Surrogate-model predictions

α-Al2O3, Ge substituting for Al paired with a Cr interstitial defect | ML-estimated HSE06 | E_bind (Ge_Al (q = +1) + Cr_i (q = +1) → (Ge_Al–Cr_i) (q = +2), energy cost of separating the pair): -0.29 eV
wurtzite GaN (P63mc), Sn on Ga's site next to Zr on Ga's site | ML-HSE06 | E_bind (neutral defects, energy cost of separating the pair): -0.28 eV
monoclinic HfO2, Ta substituting for Hf paired with a Cu interstitial defect | surrogate HSE06 | E_bind (Ta_Hf (q = -1) + Cu_i (q = -1) → (Ta_Hf–Cu_i) (q = -2), energy cost of separating the pair): 0.28 eV
alpha-quartz SiO2 (P3221), interstitial Cu next to interstitial Na | ML-estimated HSE06 | E_bind (Cu_i (q = +1) + Na_i (q = +1) → (Cu_i–Na_i) (q = +2), energy cost of separating the pair): -0.97 eV
beta-Ga2O3 (C2/m), B on Ga's site next to interstitial N | surrogate HSE06 | E_bind (neutral defects, energy cost of separating the pair): 0.84 eV
4H-SiC, Te substituting for C paired with a vanadium interstitial defect | surrogate HSE06 | E_bind (Te_C (q = +2) + vanadium_i (q = +2) → (Te_C–vanadium_i) (q = +4), energy cost of separating the pair): -1.29 eV
2H-WSe2, Cl substituting for Se paired with Ga substituting for W | ML-HSE06 | E_bind (E_F at the CBM, energy cost of separating the pair): 1.63 eV
2H-MoS2 (P63/mmc), Br on S's site next to F on S's site | estimated HSE06 | E_bind (neutral defects, energy cost of separating the pair): 0.77 eV
diamond cubic Si (Fd-3m), O on Si's site next to interstitial O | ML-estimated HSE06 | E_bind (O_Si (q = +2) + O_i (q = 0) → (O_Si–O_i) (q = +2), energy cost of separating the pair): 1.03 eV
c-BN, Mg substituting for B paired with a C interstitial defect | estimated HSE06 | E_bind (Mg_B (q = -1) + C_i (q = 0) → (Mg_B–C_i) (q = -1), energy cost of separating the pair): 1.04 eV
zinc-blende AlAs, Cl substituting for As paired with S substituting for As | surrogate HSE06 | E_bind (E_F at midgap, energy cost of separating the pair): -0.33 eV
monoclinic ZrO2 (P2_1/c), Ca substituting for Zr paired with Sn substituting for Zr | ML-estimated HSE06 | E_bind (Ca_Zr (q = 0) + Sn_Zr (q = 0) → (Ca_Zr–Sn_Zr) (q = 0), energy cost of separating the pair): 0.41 eV
InGaZnO4 (P2/m), B substituting for Zn paired with Na substituting for In, alloy in an ordered configuration | ML-predicted HSE06 | E_bind (B_Zn (q = +1) + Na_In (q = -2) → (B_Zn–Na_In) (q = -1), energy cost of separating the pair): 0.89 eV
Ge-I, substitutional As paired with substitutional Te | ML-HSE06 | E_bind (As_Ge (q = +1) + Te_Ge (q = +2) + 2 e⁻ → (As_Ge–Te_Ge) (q = +1), energy cost of separating the pair): 0.29 eV
β-Si3N4, Ga substituting for Si paired with a Cr interstitial defect | surrogate HSE06 | E_bind (E_F at the VBM, energy cost of separating the pair): 1.48 eV
bixbyite In2O3 (Ia-3), Li on In's site next to a vacancy of In | ML-HSE06 | E_bind (neutral defects, energy cost of separating the pair): 1.7 eV